Task: estimate the ML-r2SCAN+rVV10 result for Nb₄HfSe₁₀ (R3m, #160).
Answer: Poisson ratio 0.257

Q: What does ML-r2SCAN meta-GGA give for W₂ScYC₃ (Cm, #8)?
A: The Poisson ratio is 0.238.

Task: estimate the ML-r2SCAN meta-GGA result for In₂Sc₂S (R3̄m, #166).
Answer: Poisson ratio 0.323

Q: What does ML-r2SCAN+rVV10 give for AuAgSe (P2₁/c, #14)?
A: The Poisson ratio is 0.364.

Task: estimate the ML-r2SCAN meta-GGA result for Ga₂Ta₄N (Pbam, #55).
Answer: Poisson ratio 0.271

Q: What does ML-r2SCAN meta-GGA give for Li₄MgAs₂ (R3̄m, #166)?
A: The Poisson ratio is 0.184.

Q: What does ML-r2SCAN meta-GGA give for Ti₃C₂H (R3m, #160)?
A: The Poisson ratio is 0.242.

Task: estimate the ML-r2SCAN meta-GGA result for Co₂Zr₆Ce₂Si₅ (P2/m, #10).
Answer: Poisson ratio 0.246